# A fitted model's guesses for possibly hypothetical materials

a film of IrLa on a-SiO2 was studied in ML-r²SCAN (remark: a learned potential made the glass; this method failed a lab check), where its effective work function equals 3.07 eV.